Estimated by a model fitted to DFT

| Crystal | Symmetry | Case | Theory | Remark | Result |
|---|---|---|---|---|---|
| α-Al2O3 | R-3c | first-neighbour pair formed by Ge occupying one Al site and Si occupying one O site | estimated HSE06 | shallow levels aren't counted | thermodynamic -1/-3 level above the valence band 6.66 eV |
| α-quartz SiO2 | - | single As atom replacing Si and a single Hf atom replacing Si on neighbouring sites | estimated HSE06 | shallow levels aren't counted | position of the +1/-1 level above the VBM 4.12 eV |
| m-HfO2 | - | I_O-Ta_Hf complex | ML-HSE06 | shallow levels aren't counted | E(+8/+6) − E_VBM 0.15 eV |
| 3C-SiC | - | H_i defect next to the Cl interstitial | ML-estimated HSE06 | shallow levels aren't counted | transition level for +2/0 relative to the VBM 1.07 eV |
| diamond | - | complex of substitutional Mg on the C sublattice and substitutional Se on the C sublattice | ML-HSE06 | shallow levels aren't counted | +1/0 level, VBM-referenced 1.6 eV |
| β-Ga2O3 | C2/m | Zn_Ga-N_i pair | ML-estimated HSE06 | shallow levels aren't counted | E(0/-1) − E_VBM 2.96 eV |
| zinc-blende InP | F-43m | Ta on the In sublattice immediately neighbouring one C atom in an interstitial position | estimated HSE06 | shallow levels aren't counted | ε(+2/+1) referenced to the valence band edge 0.47 eV |
| wurtzite GaN | P63mc | nearest-neighbor pair of an extra, interstitial iron atom and tin on the gallium site | ML-HSE06 | shallow levels aren't counted | energy of the +3/+2 transition above the valence band top 0.33 eV |
| monoclinic ZrO2 | - | Cu at a site normally held by Zr next to C at a site normally held by O | ML-HSE06 | shallow levels aren't counted | -2/-4 ionization level above the VBM 3.98 eV |
| HfZrO4 | Pc | extra O atom between lattice sites with In occupying one Hf site as its nearest neighbour, an ordered alloy | surrogate HSE06 | shallow levels aren't counted | E(-1/-3) − E_VBM 2.42 eV |